Estimates for ideal, clean interfaces

{"compound": "cubic Cs(110)/tetragonal Gd2BiO2(001) stack", "method": "surrogate r2SCAN+rVV10", "work of separation [J/m²]": 1.1}
{"compound": "cubic Co2MnGa(110)/orthorhombic Sb2Se3(101) stack", "method": "surrogate r2SCAN+rVV10", "remark": "this method failed a lab check: work of separation", "work of separation [J/m²]": 1.77}
{"compound": "I4/mmm TaNi2(001) on Fm-3m NaCl(110)", "method": "surrogate r2SCAN+rVV10", "remark": "this method failed a lab check: work of separation", "work of separation [J/m²]": 0.68}
{"compound": "cubic ZnS(100)/orthorhombic La3TaO7(100) stack", "method": "surrogate r2SCAN+rVV10", "work of separation [J/m²]": 1.66}
{"compound": "Pm-3m YPd3(110) on Pnma YScO3(001)", "method": "surrogate r2SCAN+rVV10", "remark": "this method failed a lab check: work of separation", "work of separation [J/m²]": 2.05}
{"compound": "monoclinic Cu6Sn5(110)/cubic NdSe(100) stack", "method": "surrogate r2SCAN+rVV10", "work of separation [J/m²]": 1.42}
{"compound": "orthorhombic Pd3B(001)/tetragonal Si3Ge(112) [diamond structure (110)] stack", "method": "surrogate r2SCAN+rVV10", "remark": "this method failed a lab check: work of separation", "work of separation [J/m²]": 3.02}
{"compound": "cubic HfMo2(100)/cubic Na2O(110) stack", "method": "surrogate r2SCAN+rVV10", "remark": "this method failed a lab check: work of separation", "work of separation [J/m²]": 2.33}